Output of a DFT surrogate (not first-principles results)

When the (01-12) surface of Li3Ir2Pb2 (space group R3m) is calculated with ML-r²SCAN, the surface energy per unit area is 0.82 J/m2.

When the (01-11) HgSiTe surface (space group No. 156) is calculated with ML-r²SCAN+rVV10, the surface energy per unit area is 0.30 J/m2.